Machine-learning estimates, not calculations

crystal	functional	remark	work of separation [J/m²]
neodymium disulfide (100) covered by dysprosium dihydride (110)	estimated r2SCAN+rVV10	this method failed a lab check: work of separation	1.2